Approximate values from a learned model for real and hypothetical materials.

ML-RPBE run on InSc7Se6 [R-3, rhombohedral], (3-2-12) slab finished: adsorption energy of atomic nitrogen at the GGA-RPBE level = -0.57 eV
ML-r2SCAN run on Pd5Zn3 [Pbam, orthorhombic], (201) slab finished: E_ads(H) from r2SCAN = -0.54 eV
an ML model of the study of adsorption in HSE06+D4 (starting from r2SCAN's structures) run on UReB3 [P6_3/mmc, hexagonal], (0001) slab finished: energy change on oxygen adsorption using the HSE06 hybrid functional with Grimme's D4 dispersion = -2.22 eV
ML-RPBE run on V2CuGa [P4/mmm], (100) surface finished: adsorption energy of atomic hydrogen at the GGA-RPBE level = -0.59 eV
an ML model of the study of adsorption in HSE06 (starting from r2SCAN+rVV10's structures) run on Y3Sc2Sn3 [P6_3/mcm, hexagonal], (10-12) slab finished: S adsorption energy (HSE06) = -3.48 eV
ML-RPBE run on AlCu4Si6Sn [C2/m, monoclinic], (11-1) slab finished: adsorption energy of atomic carbon at the GGA-RPBE level = 2.91 eV
an ML model of the study of adsorption in HSE06 (starting from r2SCAN's structures) run on Y4Cu2S [C2/m, monoclinic], (51-1) slab finished: H adsorption energy (HSE06) = -1.10 eV
ML-RPBE run on Ba2Co9Ni3As7 [P-6], (10-10) surface finished: adsorption energy of CH3 calculated with the RPBE functional = 0.61 eV
an ML model of the study of adsorption in HSE06+D4 (starting from r2SCAN's structures) run on Mn6CuSn2 [P4_2/mnm, tetragonal], (301) slab finished: energy change on hydrogen adsorption using the HSE06 hybrid functional with Grimme's D4 dispersion = -0.82 eV
an ML model of the study of adsorption in HSE06 (starting from r2SCAN+rVV10's structures) run on Sc3InSe6 [Pnnm], (010) surface finished: O adsorption energy (HSE06) = 0.58 eV
ML-RPBE run on NaAgBi [P4/nmm], (001) surface finished: adsorption energy of CO calculated with the RPBE functional = -0.03 eV
ML-RPBE run on Sb3O2S2 [C2/m, monoclinic], (001) slab finished: adsorption energy of atomic hydrogen at the GGA-RPBE level = 0.42 eV
ML-r2SCAN run on FeRu4Ga3 [I4/mmm, tetragonal], (112) slab finished: E_ads(H) from r2SCAN = -0.78 eV
ML-r2SCAN run on Ni2Be2Zn [I4/mmm, tetragonal], (110) slab finished: E_ads(C) from r2SCAN = 2.50 eV
ML-RPBE run on Sr6PbGeO2 [Fm-3m, cubic], (110) slab finished: adsorption energy of atomic nitrogen at the GGA-RPBE level = 0.27 eV
ML-RPBE run on Ca3CoRuCu4Si6 [P-4m2, tetragonal], (113) slab finished: adsorption energy of atomic hydrogen at the GGA-RPBE level = -0.42 eV